Approximate values from a learned model for known or invented materials (not first-principles results):

We ran ML-r2SCAN meta-GGA on MnTa12Si3 [P3m1, trigonal] and found that its √⟨v_F²⟩ is 2.0 ×10⁵ m/s.
When Ga8Pd3Ca3 [Immm, orthorhombic] is calculated with ML-r2SCAN meta-GGA, the √⟨v_F²⟩ is 6.0 ×10⁵ m/s.
When Ir3AlY2Ge4 [P-4m2, tetragonal] is calculated with ML-r2SCAN meta-GGA, the √⟨v_F²⟩ is 5.3 ×10⁵ m/s.
When HgZnPtRh [Pmmm, orthorhombic] is calculated with ML-r2SCAN meta-GGA, the √⟨v_F²⟩ is 6.7 ×10⁵ m/s.